Output of a DFT surrogate for possibly hypothetical materials (not calculations)

compound & functional & unrelaxed work of separation [J/m²] \\
\hline
ZrSe₂ monolayer contacted by CoSi₂(110) & ML-r2SCAN+rVV10 & 0.76 \\